# Machine-learning estimates for real and hypothetical materials (not simulated directly)

* monoclinic Pt4CoLa7 in Cm, (0 1 0) face: ML-RPBE adsorption energy of H by RPBE -0.59 eV
* orthorhombic ZrGeTe4 in Cmc2_1, I_Te defect: ML-r2SCAN+rVV10 with HSE06 band edges (remark: further charges may be stable) transition level above valence band (+1/0) 0.72 eV
* Sc4Ti4SeO16 in P-1: ML-DFT-r2SCAN formation energy -3.20 eV per atom
* Hf6Hg2Sb4CN3 in P3m1: ML-DFT-r2SCAN formation energy -0.96 eV per atom
* I4/mcm TiSb2(101) on R-3m CdCN2(01-12): ML-r2SCAN+rVV10 with HSE06 band edges (remark: this method failed a lab check) electron barrier 1.80 eV
* cubic Bi3Ga4Sb in P-43m: ML-DFT-r2SCAN resistivity at 300 K 43.8 μΩ cm
* tetragonal ordered KGa0.5Al0.5Te2 in I-4: ML-r2SCAN+rVV10 hole mass 0.62 m_e
* tetragonal ordered Os3Ge0.5Si0.5 in P4/mmm, (1 1 2) face: ML-RPBE adsorption energy of C by RPBE 1.43 eV